PdTe on β-Ga<sub>2</sub>O<sub>3</sub>(001) by ML-r2SCAN with HSE06 band edges (remark: this method failed a lab check) -> electron barrier height 1.24 eV
TiRe on Si(111), with segregated Zr by ML-r2SCAN with HSE06 band edges (remark: this method failed a lab check) -> electron barrier height 0.29 eV
NbCrN on 6H-SiC(0001) by ML-r2SCAN with HSE06 band edges (remark: this method failed a lab check) -> electron barrier height 1.04 eV
Hf2Au on N-terminated diamond(001) by ML-r2SCAN with HSE06 band edges (remark: this method failed a lab check) -> electron barrier height 3.49 eV